Machine-learning estimates, not calculations

## ZrRh$_3$ (100) [Pm-3m] covered by NdHg (110) [Pm-3m]
ML-estimated r2SCAN+rVV10 results
work of separation per unit area: 3.45 J/m^2

## LaCuO$_2$ (01-12) [R-3m] covered by CaI$_2$ (0001) [P-3m1]
ML-estimated r2SCAN+rVV10 results
work of separation per unit area: 0.25 J/m^2

## ZrNi$_3$ (10-10) [P6$_3$/mmc] covered by NdCd (100) [Pm-3m]
ML-estimated r2SCAN+rVV10 results
work of separation per unit area: 3.38 J/m^2

## Ag$_3$Sn (100) [Pmmn] covered by BaAg$_2$ (011) [Imma]
ML-estimated r2SCAN+rVV10 results
work of separation per unit area: 1.3 J/m^2

## ScNiSb (110) [F-43m] covered by Ca$_2$Si (011) [Pnma]
ML-estimated r2SCAN+rVV10 results
work of separation per unit area: 1.45 J/m^2

## SrPd$_5$ (10-10) [P6/mmm] covered by Pt$_2$Si (101) [I4/mmm]
ML-estimated r2SCAN+rVV10 results
work of separation per unit area: 3.14 J/m^2

## Ta$_2$C (10-10) [P-3m1] covered by Fe$_3$C (010) [Pnma]
ML-estimated r2SCAN+rVV10 results
work of separation per unit area: 5.58 J/m^2

## Fd-3m YNi2(110) on P63mc AlN(11-20)
ML-estimated r2SCAN+rVV10 results
remark: this method failed a lab check: work of separation
work of separation per unit area: 2.35 J/m^2

## NbGa$_3$ (101) [I4/mmm] covered by W (110) [Im-3m]
ML-estimated r2SCAN+rVV10 results
work of separation per unit area: 4.06 J/m^2

## Fd-3m YRh2(100) on P63/mmc Mg(0001)
ML-estimated r2SCAN+rVV10 results
work of separation per unit area: 2.48 J/m^2

## RbDyO$_2$ (10-11) [R-3m] covered by MgBr$_2$ (0001) [P-3m1]
ML-estimated r2SCAN+rVV10 results
work of separation per unit area: 0.19 J/m^2

## KI (100) [Fm-3m] covered by Bi$_2$OS$_2$ (001) [P4/nmm]
ML-estimated r2SCAN+rVV10 results
work of separation per unit area: 0.25 J/m^2

## YPtSb (100) [F-43m] covered by RuAl (100) [Pm-3m]
ML-estimated r2SCAN+rVV10 results
remark: this method failed a lab check: work of separation
work of separation per unit area: 3.25 J/m^2

## P4/mbm V3B2(100) on Im-3m Fe(100)
ML-estimated r2SCAN+rVV10 results
work of separation per unit area: 5.92 J/m^2

## NiB (111) [Cmcm] covered by PtCoO$_2$ (0001) [R-3m]
ML-estimated r2SCAN+rVV10 results
work of separation per unit area: 5.36 J/m^2

## SrMg (100) [Pm-3m] covered by WB (001) [I4$_1$/amd]
ML-estimated r2SCAN+rVV10 results
work of separation per unit area: 2.1 J/m^2

## CdSe (110) [F-43m] covered by Nb$_5$B$_6$ (010) [Cmmm]
ML-estimated r2SCAN+rVV10 results
remark: this method failed a lab check: work of separation
work of separation per unit area: 2.3 J/m^2

## AlNbO$_4$ (001) [C2/m] covered by MgB$_2$ (10-10) [P6/mmm]
ML-estimated r2SCAN+rVV10 results
remark: this method failed a lab check: work of separation
work of separation per unit area: 1.57 J/m^2

## Ta$_2$B (211) [I4/mcm] covered by CuAl$_2$ (211) [I4/mcm]
ML-estimated r2SCAN+rVV10 results
work of separation per unit area: 3.99 J/m^2

## MnAl (001) [P4/mmm] covered by Yb (100) [Fm-3m]
ML-estimated r2SCAN+rVV10 results
work of separation per unit area: 2.32 J/m^2

## Sn (100)–CuAl2-type W$_2$B (101) interface
ML-estimated r2SCAN+rVV10 results
remark: this method has passed no lab check, and failed one on pairs that react
interface separation energy: 2.92 J/m^2

## CaSe (100) [Fm-3m] covered by CuCrO$_2$ (01-12) [R-3m]
ML-estimated r2SCAN+rVV10 results
work of separation per unit area: 0.63 J/m^2

## ZnAs (010) [Pbca] covered by ZrIr$_3$ (100) [Pm-3m]
ML-estimated r2SCAN+rVV10 results
remark: this method failed a lab check: work of separation
work of separation per unit area: 2.8 J/m^2

## InTe (100) [Fm-3m] covered by CoGa$_3$ (100) [P4$_2$/mnm]
ML-estimated r2SCAN+rVV10 results
work of separation per unit area: 1.2 J/m^2